Predictions of a model fitted to DFT for materials that may not exist (not first-principles results)

compound	space group	method	remark	result
SrAg2SnSe4	I222, orthorhombic	ML-r²SCAN and r²SCAN+rVV10	-	optical permittivity ε_opt 7.6
O-terminated delafossite-type PdCoO2 (0001)–Cu (001) interface	-	ML-r²SCAN+rVV10	this method failed a lab check	W_sep 3.0 J/m^2